Output of a DFT surrogate for possibly hypothetical materials (not first-principles results):

Cs₂Li₂FeAu₄ (space group No. 2)
functional: ML-r²SCAN+U
splitting between the lowest CB and the next like-spin CB: 0.17 eV

GeVI₄ (space group No. 12)
functional: ML-r²SCAN+U+rVV10
splitting between the lowest CB and the next like-spin CB: 0.20 eV

BaNiInF7 (space group P2/c)
functional: ML-r²SCAN+U
splitting between the lowest CB and the next like-spin CB: 0.43 eV

NpO₂I₂ (space group No. 12)
functional: ML-r²SCAN+rVV10
splitting between the lowest CB and the next like-spin CB: 0.02 eV

BeCrSnF₆ (space group No. 1)
functional: ML-r²SCAN+U+rVV10
splitting between the lowest CB and the next like-spin CB: 0.60 eV

Zn₂VO₄ (space group No. 74)
functional: ML-r²SCAN+U
splitting between the lowest CB and the next like-spin CB: 0.01 eV

CsLiPuTl2Se4 (space group Pna21)
functional: ML-r²SCAN+rVV10
splitting between the lowest CB and the next like-spin CB: 0.00 eV

Cs5Mo2S4ICl8 (space group P-1)
functional: ML-r²SCAN+rVV10
splitting between the lowest CB and the next like-spin CB: 0.02 eV

NiTi₁₁O₂₄ (space group No. 51)
functional: ML-r²SCAN+U
splitting between the lowest CB and the next like-spin CB: 0.10 eV

BaCo₄P₂O₈F₇ (space group No. 2)
functional: ML-r²SCAN+U
splitting between the lowest CB and the next like-spin CB: 0.09 eV

BaCoZn(PO4)2 (space group P-1)
functional: ML-r²SCAN
splitting between the lowest CB and the next like-spin CB: 0.03 eV

Lu₃Mn₅O₁₄ (space group No. 166)
functional: ML-r²SCAN+U
splitting between the lowest CB and the next like-spin CB: 0.09 eV